Sb$_{2}$InSn [#123] by ML-DFT-r2SCAN => mean interband ε2 from 800 to 2500 nm 37
AgRh$_{6}$Fe [#123] by ML-DFT-r2SCAN => mean interband ε2 from 800 to 2500 nm 87
Nb$_{5}$Ti$_{5}$P$_{6}$ [#38] by ML-DFT-r2SCAN => mean interband ε2 from 800 to 2500 nm 49
Rh$_{2}$Sn$_{28}$VTi [#1] by ML-DFT-r2SCAN => mean interband ε2 from 800 to 2500 nm 63
AlMgYSi$_{2}$ [#166] by ML-DFT-r2SCAN => mean interband ε2 from 800 to 2500 nm 12
ScTiMnAg [F-43m] by ML-DFT-r2SCAN => mean interband ε2 from 800 to 2500 nm 31
CaSc$_{2}$Co$_{3}$Si$_{16}$Ni$_{4}$ [#189] by ML-DFT-r2SCAN => mean interband ε2 from 800 to 2500 nm 28
Hg$_{4}$Pt$_{3}$ [#166] by ML-DFT-r2SCAN => mean interband ε2 from 800 to 2500 nm 30
Pd$_{2}$Ir$_{5}$Hf [#71] by ML-DFT-r2SCAN => mean interband ε2 from 800 to 2500 nm 77
Zn$_{3}$NiCu$_{2}$ [#65] by ML-DFT-r2SCAN => mean interband ε2 from 800 to 2500 nm 15
Rh5Al [Cmmm] by ML-DFT-r2SCAN => mean interband ε2 from 800 to 2500 nm 85
PtPdNi$_{25}$GaTiPr$_{4}$ [#2] by ML-DFT-r2SCAN => mean interband ε2 from 800 to 2500 nm 53
Al$_{6}$Cu$_{3}$Co [#156] by ML-DFT-r2SCAN => mean interband ε2 from 800 to 2500 nm 16
Ni$_{3}$CrS$_{2}$ [#123] by ML-DFT-r2SCAN => mean interband ε2 from 800 to 2500 nm 27
Sc2In2Cu7Ni6Pd4 [C2] by ML-DFT-r2SCAN => mean interband ε2 from 800 to 2500 nm 46
Sn$_{3}$Ni$_{2}$U [#191] by ML-DFT-r2SCAN => mean interband ε2 from 800 to 2500 nm 37
Y2NiZn3 [P-3m1] by ML-DFT-r2SCAN => mean interband ε2 from 800 to 2500 nm 41
Y$_{5}$P$_{4}$Zn [#123] by ML-DFT-r2SCAN => mean interband ε2 from 800 to 2500 nm 15
Mo$_{6}$Ni$_{3}$Co$_{5}$ZrC$_{5}$ [#71] by ML-DFT-r2SCAN => mean interband ε2 from 800 to 2500 nm 55
Cd$_{2}$GaPd [#225] by ML-DFT-r2SCAN => mean interband ε2 from 800 to 2500 nm 26
GaPdAu$_{2}$Sr [#119] by ML-DFT-r2SCAN => mean interband ε2 from 800 to 2500 nm 32
NiAuTa$_{2}$ [#225] by ML-DFT-r2SCAN => mean interband ε2 from 800 to 2500 nm 45
TiCa$_{4}$N$_{5}$ [#139] by ML-DFT-r2SCAN => mean interband ε2 from 800 to 2500 nm 7
Tb2SnN [P63/mmc] by ML-DFT-r2SCAN => mean interband ε2 from 800 to 2500 nm 26